These calculated values have been blurred a little, so none is exact

{"formula": "HfO2", "sg": "P21/c", "case": "Al migration by the vacancy mechanism, monoclinic, on Hf's site, paired with a vacancy of Hf, charge -5", "xc": "approximate r2SCAN", "remark": "The guest and the vacancy have formal charges of one sign, so they may repel, and be kept together only by the definition", "E_m along [0 0 1] [eV]": 2.12}